A neutral vacant S site (Va_S) in BeAg2GeS4 in I-42m, tetragonal (S-rich chemical potentials) was studied in ML-r2SCAN meta-GGA, where its E_form equals 1.70 eV.

A neutral vacant Al site (Va_Al) in AlLaB4 in P6/mmm, hexagonal (Al-rich chemical potentials) was studied in ML-r2SCAN meta-GGA, where its E_form equals 0.49 eV.

A neutral vacant P site (Va_P) in Y8CP3Se3 in R-3m, rhombohedral (P-rich chemical potentials) was studied in ML-r2SCAN meta-GGA, where its E_form equals 4.45 eV.

Within ML-r2SCAN+U, a neutral vacant O site (Va_O) in BeNa2O2 in Fmmm, orthorhombic (O-rich chemical potentials) is found to have an E_form of 6.42 eV.

A neutral vacant N site (Va_N) in MgB5C2N3 in Cmcm, orthorhombic (N-rich chemical potentials) was studied in ML-r2SCAN meta-GGA, where its E_form equals 6.87 eV.

Within ML-r2SCAN+rVV10, a neutral S vacancy in C14H13N3OS in P-1 (S-rich) is found to have an E_form of 1.02 eV.

Within ML-r2SCAN meta-GGA, a neutral vacant Cu site (Va_Cu) in ordered Li2CuAs0.5Sb0.5 in Pmn21, orthorhombic (Cu-rich chemical potentials) is found to have an E_form of 0.25 eV.

Within ML-r2SCAN meta-GGA, a neutral In vacancy in Ba2In12At6Os3Rh9 in Pca21 (In-rich) is found to have an E_form of 2.32 eV.